Properties predicted by machine learning for real and hypothetical materials

Task: estimate the ML-r2SCAN+U result for K3Cr3TiO8 in R-3m.
Answer: in-plane electron effective mass m*_ab 2.55 mₑ

Task: estimate the ML-r2SCAN result for Ga2 Mg1 Sc1 Sn4 in R-3m, #166.
Answer: imaginary part of the dielectric constant due to interband transitions at 1 eV 63

Q: What does ML-r2SCAN+rVV10 give for Cd1 S3 Si1 in Pc, #7?
A: The Pugh's ductility index (B/G) is 1.92.

Q: What does ML-r2SCAN and HSE06 give for Ca2 Gd1 Nb1 O6 in I4/m, #87?
A: The frequency of the strongest IR mode is 321 1/cm.